Estimates for ideal, clean interfaces

W(110) [Pm$\bar{3}$n] deposited on orthorhombic Ca$_2$GeO$_4$(100); ML-predicted r²SCAN+rVV10 (remark: this method failed a lab check: work of separation); work of separation: 1.73 J/m²
Y(0001) on an IrSi(011) substrate; ML-predicted r²SCAN+rVV10 (remark: this method has passed no lab check, and failed one on pairs that react); work of separation: 3.89 J/m²
tetragonal TiGa$_3$(001) deposited on cubic Cu(110); ML-predicted r²SCAN+rVV10; work of separation: 2.97 J/m²
P63/m Ti3Se4(10-10) on P63mc Ru7B3(10-10); ML-predicted r²SCAN+rVV10; work of separation: 2.96 J/m²